ML-r2SCAN+rVV10 with HSE06 band edges gives Sc (0001) on Si2N2O (010) an electron barrier height of 3.1 eV.
ML-r2SCAN+rVV10 with HSE06 band edges gives Na (110) on KBr (110) an electron barrier height of 0.9 eV.